{"compound": "Pd(111)/ZrS2(0001)", "method": "ML-r2SCAN+rVV10 with HSE06 band edges", "remark": "this method failed a lab check", "electron injection barrier [eV]": 0.36}
{"compound": "V-Pt-Ga compound V5Pt4Ga", "space_group": "P4/mmm", "system": "(100) slab", "method": "ML-r2SCAN", "surface energy γ [J/m^2]": 2.35}
{"compound": "rhombohedral trifluoride-type AlF3(10−10)/Pb(111) interface", "method": "ML-r2SCAN+rVV10", "remark": "this method failed a lab check", "interfacial cleavage energy [J/m^2]": 0.19}
{"compound": "La3Ga15TePdRh6", "space_group": "P3m1", "method": "ML-r2SCAN", "plasma frequency ωp [eV]": 3.46}
{"compound": "Ba-Pr-Cu compound Ba2Pr3Cu4", "space_group": "Immm", "system": "(001) slab", "method": "ML-r2SCAN+rVV10", "workfunction [eV]": 2.45}
{"compound": "sodium calcium manganese nitride Na3CaMnN3", "space_group": "P-31m", "method": "ML-r2SCAN", "estimated energy gap [eV]": 0.30}
{"compound": "copper neptunium fluoride CuNpF6", "space_group": "C2/m", "method": "ML-r2SCAN+rVV10", "estimated energy gap [eV]": 0.61}
{"compound": "RaTeSe3(100) surface", "space_group": "Pnma", "system": "from the bulk band edges", "method": "ML-r2SCAN+rVV10", "valence band maximum below the vacuum level [eV]": 4.94}
{"compound": "Cu4MgGe", "space_group": "P-3m1", "method": "ML-r2SCAN", "bulk modulus B0 [GPa]": 116}
{"compound": "copper scandium sulfide CuScS2", "space_group": "Pnma", "system": "(100) slab", "method": "ML-r2SCAN", "valence band maximum below the vacuum level [eV]": 5.78}
{"compound": "zinc-blende MnTe", "method": "ML-r2SCAN, quasi-harmonic to first order", "average linear CTE at 300 K (r2SCAN) [ppm/K]": 3.5}
{"compound": "InxAl1−xAs (x = 0.5)/In0.6875Al0.125Ga0.1875As heterojunction grown on InP(001)", "method": "ML-HSE06 with spin–orbit coupling", "remark": "this method failed a lab check", "electron barrier from In0.5Al0.5As into In0.6875Al0.125Ga0.1875As [eV]": -0.48}
{"compound": "Sc8Sb4S3(01-12) surface", "space_group": "R-3m", "method": "ML-r2SCAN", "workfunction [eV]": 3.65}
{"compound": "Cu/GaSb(100) Schottky contact", "method": "ML-r2SCAN", "interfacial energy γ [J/m^2]": 0.97}
{"compound": "VNi2 on diamond(111)", "method": "ML-r2SCAN", "interfacial energy γ [J/m^2]": 3.19}
{"compound": "Pd(111)/CuCl(110), coincidence cell 2", "method": "ML-r2SCAN+rVV10 with HSE06 band edges", "remark": "this method failed a lab check", "electron injection barrier [eV]": 1.45}